formula	symmetry	theory	VB spin-splitting coefficient α [eV Å]
AgNdO2	P63/mmc	ML-r2SCAN + spin-orbit coupling	0.000
BiCa2N6Y	R-3	ML-r2SCAN + spin-orbit coupling	0.000